Q: What does ML-HSE06 + spin-orbit coupling give for the Si1−xGex (x = 0.1875)/Si1−xGex (x = 0.71875) interface on Si0.625Ge0.375(001) (remark: this method failed a lab check)?
A: The band offset CBM(Si0.28125Ge0.71875) − CBM(Si0.8125Ge0.1875) is 0.35 eV.

Q: What does ML-HSE06 + spin-orbit coupling give for the InxGa1−xAs (x = 0.1875)/GaAs1−xSbx (x = 0.4375) interface on GaAs(001) (remark: this method failed a lab check)?
A: The band offset CBM(GaAs0.5625Sb0.4375) − CBM(In0.1875Ga0.8125As) is 0.35 eV.

Q: What does ML-HSE06 + spin-orbit coupling give for In0.4375Al0.0625Ga0.5As/In0.5Ga0.5As on InP(001) (remark: this method failed a lab check)?
A: The band offset CBM(In0.5Ga0.5As) − CBM(In0.4375Al0.0625Ga0.5As) is -0.08 eV.

Task: estimate the ML-HSE06 + spin-orbit coupling result for the InxAl1−xP (x = 0.625)/Si1−xGex (x = 0.84375) interface on Si0.25Ge0.75(001) (remark: this method failed a lab check).
Answer: band offset CBM(Si0.15625Ge0.84375) − CBM(In0.625Al0.375P) -0.16 eV

Q: What does ML-HSE06 + spin-orbit coupling give for GaAs0.625Sb0.375/In0.625Ga0.375P on GaAs0.1875Sb0.8125(110) (remark: this method failed a lab check)?
A: The band offset CBM(In0.625Ga0.375P) − CBM(GaAs0.625Sb0.375) is 0.01 eV.

Q: What does ML-HSE06 + spin-orbit coupling give for the AlxGa1−xN (x = 0.75)/Mg0.0625Cd0.0625Zn0.875O interface on ZnO(0001) (remark: this method failed a lab check)?
A: The band offset CBM(Mg0.0625Cd0.0625Zn0.875O) − CBM(Al0.75Ga0.25N) is -1.28 eV.

Q: What does ML-HSE06 + spin-orbit coupling give for the InxGa1−xAs (x = 0.6875)/GaSb interface on InAs0.3125P0.6875(001) (remark: this method failed a lab check)?
A: The band offset CBM(GaSb) − CBM(In0.6875Ga0.3125As) is 0.99 eV.

Task: estimate the ML-HSE06 + spin-orbit coupling result for the Si1−xGex (x = 0.25)/GaP1−xSbx (x = 0.4375) interface on Si(001) (remark: this method failed a lab check).
Answer: band offset CBM(GaP0.5625Sb0.4375) − CBM(Si0.75Ge0.25) 0.31 eV